Crystal, Space group, System, Functional, Remark, Result
SrTe3O8, P42/m, "F on O's site, in the growth that favours it most", ML-r2SCAN with HSE06 band edges, further charges may be stable, formation energy with Fermi level in mid gap 0.47 eV
amorphous Pb56Fe44 oxide, -, -, ML-r2SCAN+rVV10, a learned potential made the glass, Young's modulus 38.6 GPa
a-As26Sb24S32Se18, -, -, ML-r2SCAN+rVV10, a learned potential made the glass, formation energy -0.09 eV/atom
TaNiMoMg, Pmm2, -, ML-DFT (r2SCAN), -, formation energy -0.03 eV/atom
Mg0.375Hg0.625Te/Mg0.75Cd0.25Te heterojunction on a (110) CdTe substrate, -, -, ML-HSE06+SOC, this method failed a lab check, hole barrier from the first layer into the second 0.57 eV
a-Sb22Ge22Se56, -, -, ML-r2SCAN+D3, a learned potential made the glass, formation energy -0.15 eV/atom
MgZr4Al2Ru3C2O18, P31m, -, ML-DFT (r2SCAN), -, formation energy -2.54 eV/atom
a-Ge21Sb24Te55, -, -, ML-r2SCAN with HSE06's shift, a learned potential made the glass; this method failed a lab check, estimated Tauc gap 0.55 eV
monolayer WSi2N4 on AuAl2(111), -, -, ML-r2SCAN+rVV10 with HSE06 band edges, this method failed a lab check, electron barrier 0.97 eV
Hg0.375Zn0.5Cd0.125Te/Hg0.375Zn0.125Cd0.5Te heterojunction on a (110) Hg0.4375Mg0.5625Te substrate, -, -, ML-HSE06+SOC, this method failed a lab check, electron barrier from the first layer into the second 0.00 eV
orthorhombic Bi2SeS2, "Pnma, no. 62", -, ML-DFT (r2SCAN), -, estimated band gap 1.43 eV
Y3Au2 on GaAs(110), -, -, ML-r2SCAN with HSE06 band edges, this method failed a lab check, electron barrier 0.49 eV